Machine-learning estimates for materials that may not exist

With ML-r2SCAN+rVV10 with HSE06 band edges, we obtain for a L12 NbRh$_{3}$ (111) contact on tetragonal AgTaF$_{6}$ (102) (remark: this method failed a lab check) an electron barrier of 2.6 eV.

With ML-r2SCAN+rVV10 with HSE06 band edges, we obtain for an orthorhombic NiSi (001) contact on β-Mg$_{2}$V$_{2}$O$_{7}$ (001) (remark: this method failed a lab check) an electron barrier of 0.4 eV.

Calculations on a tetragonal FePt (100) contact on SiO$_{2}$ (001) (I$\bar{4}$2d) with ML-r2SCAN+rVV10 with HSE06 band edges (remark: this method failed a lab check) yield an electron barrier of 3.4 eV.

Calculations on a rhombohedral PdCoO$_{2}$ (0001) contact on orthorhombic Sr$_{2}$Ta$_{2}$O$_{7}$ (010) with ML-r2SCAN+rVV10 with HSE06 band edges (remark: this method failed a lab check) yield an electron barrier of 0.2 eV.

Calculations on a NiAs-type RhTe (10$\bar{1}$1) contact on stannite Ag$_{2}$ZnSnS$_{4}$ (001) with ML-r2SCAN+rVV10 with HSE06 band edges (remark: this method failed a lab check) yield an electron barrier of 0.4 eV.

Calculations on a bcc V (110) contact on tetragonal InGaAs$_{2}$ (112) [zincblende (110)] with ML-r2SCAN+rVV10 with HSE06 band edges (remark: this method failed a lab check) yield an electron barrier of -0.2 eV.

With ML-r2SCAN+rVV10 with HSE06 band edges, we obtain for a cubic Nb$_{3}$Sn (110) contact on cubic ZnSe (100) (remark: this method failed a lab check) an electron barrier of 1.1 eV.

With ML-r2SCAN+rVV10 with HSE06 band edges, we obtain for I4/mcm Ta5Si3(211) on Pnna BiNbO4(010) (remark: this method failed a lab check) an electron barrier of 0.9 eV.

Calculations on Pnma Fe3C(110) on Fm-3m Rb2O(111) with ML-r2SCAN+rVV10 with HSE06 band edges (remark: this method failed a lab check) yield an electron barrier of 2.0 eV.

With ML-r2SCAN+rVV10 with HSE06 band edges, we obtain for a tetragonal Ba$_{2}$Nb$_{5}$O$_{9}$ (001) contact on cubic K$_{2}$O (111) (remark: this method failed a lab check) an electron barrier of 0.9 eV.

With ML-r2SCAN+rVV10 with HSE06 band edges, we obtain for a tetragonal Hf$_{2}$Ge (211) contact on tetragonal Sr$_{4}$As$_{2}$O (001) (remark: this method failed a lab check) an electron barrier of 0.1 eV.

Calculations on a cubic ScPd$_{3}$ (100) contact on orthorhombic InS (010), coincidence cell 2 with ML-r2SCAN+rVV10 with HSE06 band edges (remark: this method failed a lab check) yield an electron barrier of 0.8 eV.

Calculations on a fcc Au (111) contact on cubic SiC$_{2}$N$_{4}$ (111) with ML-r2SCAN+rVV10 with HSE06 band edges (remark: this method failed a lab check) yield an electron barrier of 3.7 eV.

With ML-r2SCAN+rVV10 with HSE06 band edges, we obtain for a L10 NbIr (110) contact on cubic Mg$_{2}$Ge (111) (remark: this method failed a lab check) an electron barrier of 0.0 eV.

With ML-r2SCAN+rVV10 with HSE06 band edges, we obtain for a hexagonal Ti (10$\bar{1}$0) contact on rock-salt NaH (100) (remark: this method failed a lab check) an electron barrier of 1.0 eV.

With ML-r2SCAN+rVV10 with HSE06 band edges, we obtain for a fcc Al (100) contact on Fe (100) (Fd$\bar{3}$m), coincidence cell 4 (remark: this method failed a lab check) an electron barrier of 1.1 eV.